{"formula": "AgZn on AlGaN2(000-1)", "xc": "ML-r2SCAN", "energy per unit interface area [J/m²]": 1.61}